Surrogate-model predictions for possibly hypothetical materials (not first-principles results)

Formula & Space group & Case & Functional & Surface energy per unit area [J/m^2] \\
\hline
CeTaO4 (cerium tantalate) & P2/c, no. 13 & (1 1 -1)-oriented surface & ML-DFT-r2SCAN & 0.9 \\